Ba$_{2}$NBr (02$\bar{2}$1) surface (No. 166), from the bulk band edges; ML-HSE06; E$_{vac}$ − E$_{VBM}$ 2.86 eV
SrS (Pnma), (100) surface, from the bulk band edges; ML-HSE06; E$_{vac}$ − E$_{VBM}$ 5.07 eV
hexagonal Dy3CuSnSe7(10-12) (P63, No. 173), from the bulk band edges; ML-r2SCAN (remark: 4f levels left out); E$_{vac}$ − E$_{VBM}$ 5.37 eV
Li$_{3}$NbO$_{4}$ (trilithium niobate) (No. 13), (30$\bar{1}$) face, from the bulk band edges; ML-HSE06; E$_{vac}$ − E$_{VBM}$ 7.76 eV
NiCl$_{2}$ (nickelous chloride) (No. 166), (10$\bar{1}$1) face, from the bulk band edges; ML-r2SCAN+U+rVV10; E$_{vac}$ − E$_{VBM}$ 8.01 eV
AlCrSe$_{3}$ (110) surface (No. 36), from the bulk band edges; ML-HSE06; E$_{vac}$ − E$_{VBM}$ 6.11 eV
Mo$_{2}$Sb$_{2}$O$_{11}$ (001) surface (No. 2), from the bulk band edges; ML-r2SCAN; E$_{vac}$ − E$_{VBM}$ 8.88 eV
KAu(IO$_{3}$)$_{4}$ (20$\bar{1}$) surface (No. 5), from the bulk band edges; ML-r2SCAN; E$_{vac}$ − E$_{VBM}$ 7.40 eV
LaCuOS (lanthanum copper oxysulfide) (No. 129), (100) face, from the bulk band edges; ML-HSE06; E$_{vac}$ − E$_{VBM}$ 4.28 eV
Cr$_{8}$WMo$_{7}$F$_{48}$ (11$\bar{2}$0) surface (No. 148), from the bulk band edges; ML-r2SCAN+U; E$_{vac}$ − E$_{VBM}$ 6.43 eV
SrTaNbSi$_{4}$O$_{14}$ (100) surface (No. 123), from the bulk band edges; ML-r2SCAN+U; E$_{vac}$ − E$_{VBM}$ 7.98 eV
ZnSiAsP (010) surface (No. 9), from the bulk band edges; ML-HSE06; E$_{vac}$ − E$_{VBM}$ 5.64 eV
ScIn(SbO$_{4}$)$_{2}$ (111) surface (No. 119), from the bulk band edges; ML-r2SCAN; E$_{vac}$ − E$_{VBM}$ 7.68 eV
Ca$_{12}$MoW$_{3}$O$_{24}$ (011) surface (No. 33), from the bulk band edges; ML-HSE06; E$_{vac}$ − E$_{VBM}$ 6.23 eV
rhombohedral scandium(III) fluoride (01$\bar{1}$2) surface (No. 167), from the bulk band edges; ML-r2SCAN+U; E$_{vac}$ − E$_{VBM}$ 11.24 eV
As2Si2S (R-3m), (0001) surface, from the bulk band edges; ML-HSE06; E$_{vac}$ − E$_{VBM}$ 5.45 eV
TlGaF$_{6}$ (10$\bar{1}$4) surface (No. 148), from the bulk band edges; ML-HSE06; E$_{vac}$ − E$_{VBM}$ 11.95 eV
Ca$_{2}$SrRhO$_{6}$ (001) surface (No. 12), from the bulk band edges; ML-HSE06; E$_{vac}$ − E$_{VBM}$ 3.98 eV
Bi$_{2}$Ti$_{2}$Se$_{7}$ (001) surface (No. 12), from the bulk band edges; ML-r2SCAN; E$_{vac}$ − E$_{VBM}$ 5.63 eV
TeSe3 (Pbcn), (010) surface, from the bulk band edges; ML-HSE06; E$_{vac}$ − E$_{VBM}$ 5.41 eV
YCrO4 (I4122), (111) surface, from the bulk band edges; ML-HSE06; E$_{vac}$ − E$_{VBM}$ 6.74 eV
RbAg$_{2}$VO$_{4}$ (001) surface (No. 121), from the bulk band edges; ML-HSE06; E$_{vac}$ − E$_{VBM}$ 5.34 eV
Sc$_{3}$BiS$_{6}$ (110) surface (No. 36), from the bulk band edges; ML-HSE06; E$_{vac}$ − E$_{VBM}$ 6.16 eV
Pb$_{2}$(HF$_{2}$)(PF$_{6}$)F$_{2}$ (111) surface (No. 2), from the bulk band edges; ML-HSE06; E$_{vac}$ − E$_{VBM}$ 9.06 eV